crystal; space group; theory; Poisson ratio
Te18H17Br2IO5; P1; ML-r2SCAN+rVV10; 0.289
CdBaGe2P4; I-4; ML-r2SCAN; 0.286
SrLa2Si2 (strontium lanthanum silicide); P4/mbm; ML-r2SCAN; 0.227
TbMoC4; Pbam; ML-r2SCAN; 0.243
Sr6Ta2In3Ge9 (strontium tantalum indium germanide); Cm; ML-r2SCAN; 0.241
SrAgAl2; Cmcm; ML-r2SCAN; 0.246
Nb2Cr2Ni; I4/mmm; ML-r2SCAN; 0.321
Mo4Sr2C (molybdenum strontium carbide); Fd-3m; ML-r2SCAN; 0.309